CoGe₂Er (Cmcm), ML-estimated point of fusion: 1745 kelvin (RT)
At room temperature, Dy₂Hf₂S₇ (Fm-3m) has an ML-estimated melting point of 1895 K.
One useful number: K₃Tm₂ZnF₁₁ has an ML-estimated isotropic shear modulus of 19.2 GPa.
Slide 4: PbBi₁.₄₃Sn₀.₅₇Te₄ at a glance
ML-estimated work function: 4.87 eV
Among its properties, CsF3Tl2 has an ML-estimated ionization energy of 6.2 eV.
So the ML-estimated electrical resistivity ρ of BaLi2Mn2N2 is 2600 μΩ cm.
Keep in mind that the ML-estimated enthalpy of formation ΔH_f of C₆N is 0.14 eV/atom.
Working with CdCr1.82Sc0.18S4? Remember its ML-estimated band gap is 2.1 eV.
Yb3NdSe6 has an ML-estimated band gap of 1.13 eV at room temperature.
PbMg₀.₃₄Nb₀.₆₆O₃    ML-estimated elastic constant C11    127 GPa
<!-- Cs₂LaKBr₆ ML-estimated formation energy: -2.22 eV/atom -->
Inset: InAg(AsS₃)₂ (P2/c); ML-estimated highest zone-centre phonon frequency = 440 cm⁻¹.